Machine-learning estimates, not calculations

cubic Fe(111) on top of rhombohedral NaHoS2(0001) was studied in ML-estimated r²SCAN+rVV10 (remark: this method failed a lab check: work of separation), where its work of separation W_sep equals 1.17 J m-2.

Within ML-estimated r²SCAN+rVV10, the Y-terminated YB2(11−21)/Ta(110) interface (remark: this method has passed no lab check, and failed one on pairs that react) is found to have a work of separation W_sep of 2.32 J m-2.